| Formula | Space group | System | Theory | Remark | Result |
|---|---|---|---|---|---|
| Ca$_{3}$Ir$_{2}$In$_{3}$ | P$\bar{6}$2m, #189 | - | ML-DFT-r2SCAN | - | bulk modulus 63 GPa |
| WN on Ga2AsSb(001) | - | - | ML-r²SCAN with HSE06 band edges | this method failed a lab check | electron barrier -0.01 eV |
| magnesium aluminate (111) (Fd$\bar{3}$m)/Bi$_{2}$MoO$_{6}$(100) (Pca2$_{1}$) junction, fit 2 | - | - | ML-r²SCAN+rVV10 with HSE06 band edges | - | valence offset (film less substrate) -0.05 eV |
| KV$_{3}$Si$_{6}$O$_{17}$ | Cm, #8 | - | ML-r²SCAN+U | - | hole mass 18.3 m_e |
| Sr0.5Ca0.5TiO3/BaZrO3 on Sr0.5Pb0.5SnO3(001) | - | - | an ML model of a dielectric-dependent hybrid with spin–orbit coupling | this method failed a lab check | hole barrier from the first layer into the second 0.69 eV |
| Sr$_{8}$YHfBiSe$_{13}$ | Fmm2, #42 | - | ML-DFT-r2SCAN | - | hole mass 0.95 m_e |
| YAuO$_{2}$ | R$\bar{3}$m, #166 | - | ML-DFT-r2SCAN | - | mean electron effective mass 0.56 m_e |
| Ba$_{2}$Cd$_{2}$La$_{6}$O$_{13}$ | Cc, #9 | - | ML-DFT-r2SCAN | - | hole mass 3.9 m_e |
| AcFeRhO$_{4}$ | R$\bar{3}$m, #166 | - | ML-r²SCAN+U | - | bulk modulus 166 GPa |
| CuPd(110) in contact with Mo-terminated trimolybdenum silicide (001) | - | - | ML-r²SCAN+rVV10 | this method failed a lab check | work of separation 3.79 J/m² |
| C$_{22}$H$_{10}$N$_{8}$PtS$_{8}$ | P$\bar{1}$, #2 | - | ML-r²SCAN+rVV10 | - | mean electron effective mass 4.8 m_e |
| barium zinc vanadium oxide (BaZnV₂O₇) | P2₁/c | - | ML-DFT-HSE06 | - | electronic permittivity 3.48 |
| MnRh$_{3}$In$_{2}$ | P$\bar{3}$m1, #164 | (01$\bar{1}$2)-oriented surface | ML-DFT-r2SCAN | - | surface energy 1.57 J/m2 |
| MgZnS$_{2}$ | I$\bar{4}$2d, #122 | scandium replacing magnesium | ML-DFT-HSE06 | further charges may be stable | transition level above valence band (+1/0) 3.27 eV |
| Al$_{2}$Zn$_{3}$Ni$_{2}$Pd$_{2}$ | Pmc2$_{1}$, #26 | - | ML-DFT-r2SCAN | - | predicted band gap 0.00 eV |
| Ti3P | I-4 | - | ML-DFT-r2SCAN | - | plasma frequency 1.37 eV |